Approximate values from a learned model for real and hypothetical materials:

According to ML-HSE06, tetragonal La₂TiIr₃Ge₄ (space group #115) has a predicted energy band gap of 0.0 eV.
According to ML-HSE06, triclinic LaMg₂GaO₅ (space group #1) has a predicted energy band gap of 4.8 eV.
At the ML-HSE06 level, triclinic C₆H₃N₂SCl (space group #2) shows a predicted energy band gap of 3.2 eV.
According to ML-HSE06+D3, trigonal HfZr₂S₆ (space group #162) has a predicted energy band gap of 1.7 eV.